Estimated by a model fitted to DFT

Task: estimate the ML-estimated HSE06 hybrid DFT result for a magnesium–magnesium defect pair (Mg_{Zr}–Mg_{Zr}) in hafnium zirconate (HfZrO₄) (Pc) (an ordered alloy).
Answer: E_bind (positive if bound) for (Mg_{Zr}-Mg_{Zr})× formed from Mg_{Zr}× + Mg_{Zr}× 1.73 eV

Task: estimate the estimated HSE06 hybrid DFT result for a tin–yttrium defect pair (Sn_{Ti}–Y_{Ti}) in anatase titanium(IV) oxide (I4₁/amd).
Answer: E_bind (positive if bound) for neutral defects -0.03 eV